A fitted model's guesses for known or invented materials (not calculations)

With ML-r2SCAN+U, we obtain for monoclinic Ca$_3$Co$_2$Si$_4$O$_{14}$ (space group Cm, monoclinic) a mean electron mass of 30 electron masses.

Calculations on Mg2NdCu2GaO7 (space group Ima2) with ML-r²SCAN yield a mean electron mass of 1.52 electron masses.